Surrogate-model predictions

formula, theory, work of separation [J m-2]
P-31c Ti3O(0001) on P6/mmm TaB2(0001), surrogate r2SCAN+rVV10, 8